ML-r²SCAN with HSE06 band edges predicts that V_Nb in Li2 Nb1 O6 Ta1 (R3, No. 146) (defect formation energy minimized over growth conditions) (remark: further charges may be stable) has a defect formation energy with EF halfway between the VBM and CBM of 5.28 eV. ML-r²SCAN gives the P2 Si6 Zn1 (210) surface (I4_1/amd, No. 141) an ionization energy of 4.99 eV. ML-r²SCAN gives Ga4 Ir9 Ru3 Sc8 (P2/m, No. 10) a heat of formation of -0.88 eV atom⁻¹. ML-RPBE predicts that the (221) surface of BeFeBPt2W (Cmme) has an Ead of O using RPBE of -1.04 eV.